Crystal	Symmetry	Theory	Resistivity times mean free path [×10⁻¹⁶ Ω m²]
Sm3Y4Co6Si6Ir3	P-4m2	ML-r²SCAN	27.6
HfCaCu2	P4/mmm	ML-r²SCAN	13.3